Values estimated by a neural network (not first-principles results):

Calculations on YSc2Cu4Si4 in Immm with ML-r²SCAN yield an interband ε2 (5 eV) of 10.

With ML-r²SCAN, we obtain for SrLaSi2Pd in P213 an interband ε2 (5 eV) of 6.9.